Just to confirm, the room-temperature ML-estimated fundamental band gap of KCl<sub>0.94</sub>F<sub>0.06</sub> is 8.32 electron-volts. Just to confirm, the room-temperature ML-estimated fusion temperature of Pmn21 Zn3WN4 is 1546 K. Just to confirm, the room-temperature ML-estimated fundamental band gap of Zn<sub>0.02</sub>Cd<sub>0.98</sub>Se is 1.46 electron-volts. Just to confirm, the room-temperature ML-estimated fundamental band gap of Co<sub>2</sub>RbBr<sub>5</sub> (space group I4/mcm, #140) is 1.72 electron-volts. Just to confirm, the room-temperature ML-estimated average atomic volume of NbNaSiO<sub>5</sub> is 12.1 Å³. Just to confirm, the room-temperature ML-estimated fundamental band gap of Mo<sub>2</sub>Ba<sub>2</sub>O<sub>7</sub> is 1.78 electron-volts. Just to confirm, the room-temperature ML-estimated electron affinity EA of Eu<sub>5</sub>Ge<sub>2</sub>As<sub>6</sub> is 3.29 electronvolts. Just to confirm, the room-temperature ML-estimated fundamental band gap of MnCr2Ga4SnSe11 is 1.78 electron-volts.